# Properties predicted by machine learning for materials that may not exist

At the ML-r²SCAN level, the strontium palladium zinc arsenide SrPdZn₂As (space group #44) shows a plasma energy ħω_p of 4.22 eV. At the ML-r²SCAN level, the GaAs (001)–NiAs interface shows a γ_int of 1.00 J/m².